## BiCu2AlBe4Se8 (C2, monoclinic)
ML-r2SCAN results
isotopically pure average lattice thermal conductivity at 300 K (r2SCAN, BTE): 5.2 W m-1 K-1

## ordered Ba0.25Ca0.75Co2Si (P4/m, tetragonal)
ML-r2SCAN results
estimated E_gap: 0.00 eV

## monolayer InSe on Ru(0001)
ML-r2SCAN+rVV10 with HSE06 band edges results
remark: this method failed a lab check
n-type SBH: 0.46 eV

## PdSe2O5 (C2/c, monoclinic), (110) face, from the bulk band edges
ML-HSE06 results
IP: 6.20 eV

## cubic TaC(100) on a monoclinic La2Si2O7(001) substrate
ML-r2SCAN+rVV10 results
remark: this method failed a lab check
work of separation per unit area: 1.08 J m-2

## bismuth (R-3m, rhombohedral), dilute La impurity
ML-r2SCAN+rVV10 results
heat of solution with respect to the pure elemental solute: -1.31 eV

## RuPSe (P21/c, monoclinic), nitrogen substituting for selenium, at the allowed chemical potentials that minimize its formation energy
ML-r2SCAN with HSE06 band edges results
remark: further charges may be stable
midgap formation energy: 3.42 eV

## Mn4GeO10 (P42/m, tetragonal)
ML-r2SCAN+U results
modulus of rigidity (G): 117 GPa